Surrogate-model predictions for real and hypothetical materials (not first-principles results)

When triclinic Ba₂O₇Ta₂ (P-1, triclinic) is calculated with ML-DFT (r2SCAN), the ε_∞ is 3.29. When Cs6SeI4 (R-3c) is calculated with ML-hybrid DFT (HSE06), the ε_∞ is 2.96.